The following values are all machine-learning estimates of the named functional's results, rather than calculations or measurements. Some random noise has been added.

The surrogate r2SCAN data give the relaxed film-substrate work of separation for the Pd(001)-on-corundum-type Al2O3(11-20) interface carrying an amount of B equivalent to 1.00 ML (remark: not checked against measurements) as about 0.71 J m-2.
This section concerns the Pd(001)/NbN(001) stack with N at a dose of 2.1e14 cm^-2 between the layers (remark: not checked against measurements), whose work of separation (relaxed, with the impurity staying on whichever surface gives the lower energy) in surrogate r2SCAN is 2.02 J m-2.
For the relaxed adhesion energy (work per area to split the interface, minimized over which surface keeps the impurity) of the TiAl(101)/TaB(111) interface with 8.6e14 atoms/cm² of C (remark: not checked against measurements), surrogate r2SCAN yields 3.3 J m-2.
Note on the (Nᵢ + Taᵢ) complex in bixbyite In₂O₃ (#206): binding energy (positive if they attract) (between neutral defects) with surrogate HSE06 is 3.9 eV.
When a missing lanthanum atom adjacent to an interstitial platinum atom in rhombohedral perovskite LaAlO₃ is treated with surrogate HSE06, the binding energy (positive if they attract) (between neutral defects) is 7.7 eV.
With the surrogate r2SCAN functional, the work of adhesion (energy per area to part the interface into relaxed surfaces, leaving the impurity where the energy is lower) for the interface between Ir(111) and Na2O(111) containing P at 13.5 atoms per nm² (remark: not checked against measurements) works out to about 0.7 J m-2.
In the surrogate HSE06 description of the Sc–Pt complex ($\mathrm{Sc_{Al}}$–$\mathrm{Pt_{i}}$) in rhombohedral LAO (No. 167), the binding energy E$_{b}$ (positive if bound) for neutral defects is about 1.0 eV.
Checked the surrogate HSE06 pair binding energy (neutral pair from neutral constituents, positive = bound) for the (Na_Zn–Cr_i) defect complex in zinc(II) oxide (ZnO) and got about 4.15 eV.
For substitutional Se at the interface between Ni and SiGe(110) (remark: an idealized interface), we find the surrogate r2SCAN interface segregation energy (referenced to the dopant inside the semiconductor, negative if the best interface site attracts it) to be -1.8 eV.
The energy of segregation (dopant at the optimal interface site minus dopant in the semiconductor) obtained with surrogate r2SCAN for Mg occupying one Si site at the a-La2O3/Si(001) interface (remark: an idealized interface; a learned potential made the glass) is about -1.9 eV.
Question: For Bi on O's site next to interstitial Cu in HfO2 (Pca21), what is the association energy (positive if bound) for neutral defects in surrogate HSE06? Answer: about 3.53 eV.
